Estimates from a network trained on simulations for real and hypothetical materials (not simulated directly)

PtC [Fm-3m] was studied in ML-r²SCAN, where its formation energy from the elements equals 0.26 eV/atom.

Within ML-r2SCAN+rVV10, Y5SiBi2 [Pnma] is found to have a formation energy from the elements of -0.86 eV/atom.

Ra4Cu2La2O9 [Fmmm] was studied in ML-r²SCAN, where its formation energy from the elements equals -2.54 eV/atom.

Y11Mg24V2Cu [Pc] was studied in ML-r²SCAN, where its formation energy from the elements equals -0.04 eV/atom.